Approximate values from a learned model for possibly hypothetical materials (not first-principles results).

crystal	space group	theory	remark	result
cubic Mg2Sn(111)/rhombohedral RbDyO2(0001)	-	ML-r²SCAN+rVV10	this method failed a lab check	work of separation 0.22 J/m²
Pd2TmSi	Pnma, no. 62	ML-DFT-r2SCAN	4f levels left out	predicted band gap 0.00 eV